tetragonal Sr4GeP4 (space group P42/nmc)
functional: ML-r2SCAN+rVV10
energy separation to the next conduction band: 0.37 eV